Estimated by a model fitted to DFT

We ran ML-HSE06 on a vacant Hf site next to an O self-interstitial (Va_Hf–Oᵢ) in ferroelectric orthorhombic hafnium oxide and found that its binding energy (positive if they attract) (v_Hf(0) + O_i(0) → v_Hf–O_i(0)) is 2.22 eV.
When N substituting for O next to N substituting for O (NO–NO) in α-tin monoxide is calculated with ML-predicted HSE06, the binding energy (positive if they attract) (between neutral defects) is 0.56 eV.